These calculated values have been blurred a little, so none is exact.

According to approximate PBE0, the pairing energy (energy cost of separating the pair) for Ca_Hf′′ + Cuᵢ• → (Ca_Hf–Cuᵢ)′ for Ca on Hf's site next to interstitial Cu in monoclinic HfO2 (P21/c) equals about 1.0 eV.
The pairing energy (energy cost of separating the pair) for La_Zr• + Mg_Hf• → (La_Zr–Mg_Hf)•• for a pair made of a La atom occupying a Zr lattice site and a Mg atom occupying a Hf lattice site in ordered Hf₀.₅Zr₀.₅O₂ (Pc, #7, chemically ordered alloy) (remark: the host may rearrange around La_Zr–Mg_Hf(+2); the host may rearrange around La_Zr(+1); the host may rearrange around Mg_Hf(+1); a lower state of Mg_Hf(+1) may be missing), according to approximate r2SCAN, is 0.42 eV.
For a pair made of an In atom occupying a Zn lattice site and a Se vacancy in ZnSe (zinc monoselenide), the pairing energy (energy cost of separating the pair) for E_F at the CBM expected from approximate HSE06 is about 1.9 eV.
The value we adopt for the approximate r2SCAN pairing energy (energy cost of separating the pair) for As_Te′ + V_Cd× → (As_Te–V_Cd)′ of a pair made of an As atom occupying a Te lattice site and a Cd vacancy in CdTe (cadmium(II) telluride) (remark: the host may rearrange around As_Te–v_Cd(-1); As_Te–v_Cd can rearrange into a lower defect) is 0.2 eV.
For a pair made of a Cl atom occupying an O lattice site and an O vacancy in sapphire (aluminum(III) oxide), the pairing energy (energy cost of separating the pair) for Cl_O• + V_O•• → (Cl_O–V_O)••• at the approximate PBE0 level of theory is -0.30 eV.
Question: For a pair made of a Ge atom occupying a Zr lattice site and a F interstitial in monoclinic zirconium(IV) oxide (remark: Ge_Zr–F_i can rearrange into a lower defect; F_i can rearrange into a lower defect), what is the pairing energy (energy cost of separating the pair) for Ge_Zr× + Fᵢ′ → (Ge_Zr–Fᵢ)′ in approximate HSE06? Answer: 0.79 eV.
Checked the approximate HSE06 pairing energy (energy cost of separating the pair) for N_Si× + S_Si• → (N_Si–S_Si)• for a pair made of N at a substitutional site and S at a substitutional site in Si (elemental silicon) and got about 2.99 eV.
With exchange and correlation described by approximate PBE0, the pairing energy (energy cost of separating the pair) for N_O′ + Zr_Sc• → (N_O–Zr_Sc)× for a pair made of a N atom occupying an O lattice site and a Zr atom occupying a Sc lattice site in cubic scandium sesquioxide (Ia3̄, #206) is about 0.35 eV.
Result for O on C's site next to Ti on Si's site in 4H-SiC (P63mc), approximate HSE06 level, pairing energy (energy cost of separating the pair) for E_F at the VBM: about 0.97 eV.
For a pair made of an O vacancy and a Sc vacancy in cubic scandium sesquioxide, the pairing energy (energy cost of separating the pair) for V_O•• + V_Sc′′′ → (V_O–V_Sc)′ expected from approximate PBE0 is about 2.2 eV.
The approximate HSE06 prediction for the pairing energy (energy cost of separating the pair) for E_F at midgap of a pair made of a S atom occupying a P lattice site and a P vacancy in InP (indium monophosphide) is about -0.86 eV.
Approximate HSE06 | a pair made of a C atom occupying an O lattice site and an Y atom occupying a Hf lattice site in ordered Hf₀.₅Zr₀.₅O₂ (Pc, #7, chemically ordered alloy) | pairing energy (energy cost of separating the pair) for C_O′ + Y_Hf′ → (C_O–Y_Hf)′′ | 0.00 eV
